Machine-learning estimates, not calculations

Task: estimate the ML-predicted r2SCAN+rVV10 result for Pt3Sn (111) bonded to B-ended MoB2 (0001) (remark: this method has passed no lab check, and failed one on pairs that react).
Answer: ideal work of separation 2.65 J/m²

Task: estimate the ML-predicted r2SCAN+rVV10 result for InGaP2 (100) [P-4m2] [zincblende (110)] on Rb2SnCl6 (110) [Fm-3m].
Answer: ideal work of separation 0.24 J/m²